Machine-learning estimates, not calculations

Compound, Symmetry, Case, Method, Remark, Result
CuAu-I ordered InGaAs2, P-4m2, "Li-Cr pair (Li_{i}–Cr_{i}), an ordered alloy", ML-estimated HSE06, -, "association energy (EF = Ev + Eg/2, positive means attraction) -0.12 eV"
AlN (aluminium nitride), -, Lu-Li pair (Lu_{Al}–Li_{Al}), surrogate HSE06, shallow levels aren't counted, transition level ε(−2/−1) measured down from the CBM 3.73 eV